| compound | method | remark | ΔEf [eV/atom] |
|---|---|---|---|
| amorphous Fe51Co19Ta18B12 | ML-r²SCAN | a learned potential made the glass | 0.05 |